Estimates, from a fitted model

For each compound: ML-estimated energy gap [electron-volts]; ML-estimated atomic volume [Å³]; ML-estimated formation enthalpy [eV/atom]; ML-estimated highest phonon frequency [cm⁻¹]
Ba<sub>0.98</sub>Sr<sub>0.02</sub>Cu<sub>2</sub>SnSe<sub>4</sub> 1.63, 26.4, -0.86, 250
InGaAg<sub>0.53</sub>Cu<sub>1.47</sub>Te<sub>4</sub> 1.08, 28.9, -0.33, 207
CsCdInTe<sub>2.4</sub>S<sub>0.6</sub> 1.98, 36.9, -0.78, 287
CsCaB3Os2O10 1.55, 13.01, -2.14, 1276
RbBiSeS 1.11, 30.2, -0.80, 225
Ba3LiNb0.7Ta0.3O6 3.83, 15.71, -3.02, 759
TbPSe<sub>4</sub> 1.90, 26.4, -0.99, 451
Cl<sub>4</sub>SO 3.51, 25.5, -0.52, 1004
Ga<sub>1.84</sub>Fe<sub>0.16</sub>O<sub>3</sub> 3.92, 10.59, -2.18, 770
CdBiClO1.85Te0.15 2.69, 19.21, -1.30, 537
In<sub>0.7</sub>Cd<sub>0.55</sub>As<sub>0.45</sub>Te<sub>0.3</sub> 0.51, 28.3, -0.25, 204
TeGaInS<sub>2</sub> 2.23, 27.4, -0.72, 368
CuVSeO 0.69, 13.59, -1.25, 525
RbGeBiS<sub>3.6</sub>O<sub>0.4</sub> 1.99, 26.6, -0.78, 585
EuCdSnSe<sub>4</sub> [Ama2] 1.96, 28.6, -1.06, 230
Ga<sub>2</sub>Eu<sub>3</sub>As<sub>4</sub> 0.58, 25.7, -1.07, 229
CsYZnS<sub>2.25</sub>Te<sub>0.75</sub> [Cmcm] 2.59, 28.6, -1.66, 331
Cr<sub>1.6</sub>Ga<sub>0.4</sub>CdSe<sub>4</sub> 1.21, 22.6, -0.73, 296
Li<sub>2</sub>CoSn<sub>2.94</sub>Si<sub>0.06</sub>S<sub>8</sub> [Fd-3m] 1.35, 20.3, -0.75, 388
La<sub>3</sub>Ga<sub>0.97</sub>Al<sub>0.03</sub>CuSe<sub>7</sub> 1.90, 25.4, -1.67, 284
Ba<sub>6</sub>CrB<sub>2</sub>O<sub>12</sub> 2.28, 16.50, -2.92, 1295
Lu<sub>0.4</sub>Tm<sub>0.6</sub>PO<sub>4</sub> 8.29, 11.70, -3.38, 1084
Y<sub>3</sub>Ga<sub>0.95</sub>Mn<sub>0.05</sub>S<sub>6</sub> 2.67, 22.5, -2.02, 377
CdSi<sub>0.97</sub>Sn<sub>0.03</sub>As<sub>2</sub> 1.50, 23.7, -0.18, 399